# Values estimated by a neural network for possibly hypothetical materials (not first-principles results)

With ML-DFT (r2SCAN), we obtain for glassy Y18Te82 (remark: a learned potential made the glass) a static dielectric constant of 29.7. Calculations on amorphous In96Cu4 oxide with ML-DFT (r2SCAN) (remark: a learned potential made the glass) yield a static dielectric constant of 16.0. With ML-DFT (r2SCAN), we obtain for glassy 58.9HfO2-16Al2O3-18.4SiO2-6.7Lu2O3 (mol%) (remark: a learned potential made the glass) a static dielectric constant of 13.1. With ML-DFT (r2SCAN), we obtain for amorphous Si82Al10Ba8 oxynitride with 73% N (remark: a learned potential made the glass) a static dielectric constant of 8.7. With ML-DFT (r2SCAN), we obtain for glassy 75MgO-25SiO2 (mol%) (remark: a learned potential made the glass) a static dielectric constant of 8.7. Calculations on amorphous Al49Sr21Zr17Y13 oxide with ML-DFT (r2SCAN) (remark: a learned potential made the glass) yield a static dielectric constant of 12.7. Calculations on amorphous Zn46S45Zr9 oxide with ML-DFT (r2SCAN) (remark: a learned potential made the glass) yield a static dielectric constant of 8.7. Calculations on glassy 69SiO2-31SnO2 (mol%) with ML-DFT (r2SCAN) (remark: a learned potential made the glass) yield a static dielectric constant of 5.98.